Estimates for ideal, clean interfaces

* hexagonal TaSi$_2$(10$\bar{1}$1)/rhombohedral NaErS$_2$(10$\bar{1}$1) interface: ML-r2SCAN+rVV10 (remark: this method failed a lab check: work of separation) work of separation (WoS) 1.2 J/m^2
* HfSi$_2$(111) with a Pb(001) overlayer: ML-r2SCAN+rVV10 (remark: this method has passed no lab check, and failed one on pairs that react) interfacial cleavage energy 1.1 J/m^2
* TaN(10$\bar{1}$0) [P$\bar{6}$m2]/hexagonal PdTe(10$\bar{1}$0) interface: ML-r2SCAN+rVV10 work of separation (WoS) 0.6 J/m^2
* I41/amd Sn(101) on Fm-3m ScSb(100): ML-r2SCAN+rVV10 work of separation (WoS) 0.8 J/m^2
* Ta-terminated tungsten carbide-structured TaN(10$\bar{1}$2) with a Mg(0001) overlayer: ML-r2SCAN+rVV10 (remark: this method has passed no lab check, and failed one on pairs that react) interfacial cleavage energy 2.4 J/m^2
* L12 ScRh$_3$(110)/hexagonal Hf(0001) interface: ML-r2SCAN+rVV10 work of separation (WoS) 5.9 J/m^2
* Pbcn W2C(101) on Fm-3m Ag(110): ML-r2SCAN+rVV10 work of separation (WoS) 2.6 J/m^2
* tetragonal Zr$_2$Si(001)/chalcopyrite AgInTe$_2$(001) interface: ML-r2SCAN+rVV10 (remark: this method failed a lab check: work of separation) work of separation (WoS) 2.5 J/m^2